Estimates from a network trained on simulations for materials that may not exist (not simulated directly).

compound & symmetry & method & remark & estimated band gap Eg [eV] \\
\hline
Al3Ti2GeC2 & Cc & ML-HSE06 & - & 0.0 \\
Nb7LiO12 & P21/c & ML-HSE06 & - & 0.7 \\
Mg3NbP4O16 & Pm & ML-HSE06 & - & 1.8 \\
monoclinic praseodymium aluminum borate & - & ML-HSE06 & 4f levels left out & 7.1 \\
ZrMgN2 & R-3m & ML-G0W0 with spin-orbit coupling & - & 2.1 \\
C12H18O2 & P-1 & ML-HSE06 & - & 4.7 \\
MnIrSe4 & P2/m & ML-HSE06 & - & 0.0 \\
Ti3O3P2 & Immm & ML-HSE06 & - & 0.0 \\
Mn3Y2Te3O18 & R-3c & ML-HSE06 & - & 4.0 \\
LaICl4 & I4/mcm & ML-HSE06 & - & 3.3 \\
MgP3 & C2/m & ML-HSE06 & - & 0.9 \\
Ga2Mg5Sc & Immm & ML-HSE06 & - & 0.0 \\
La2BaTe4 & I-42d & ML-HSE06 & - & 1.9 \\
CdTl3F6 & P21/c & ML-HSE06 & - & 3.5 \\
Pb2NaI5 & I4/mcm & ML-HSE06 & - & 2.8 \\
Gd2Mn2O7 & Fd-3m & ML-HSE06 & - & 2.6 \\
CeCaSrGeO6 & Pc & ML-HSE06 & - & 3.9 \\
InThCaP3 & Cmcm & ML-HSE06 & - & 1.4 \\
DyCl3 & P-3c1 & ML-GW (G₀W₀@HSE06) & 4f levels left out & 7.8 \\
Be7MgO8 & Cm & ML-G0W0 with spin-orbit coupling & - & 9.5 \\
C4H10Br2N6O4Zn & P21/c & ML-HSE06 & - & 5.6 \\
RbCu3Te4 & I-4c2 & ML-HSE06 & - & 0.0 \\
LaY3S4 & Cmmm & ML-HSE06 & - & 0.0 \\
CaSnGe & P63/mmc & ML-HSE06 & - & 0.0 \\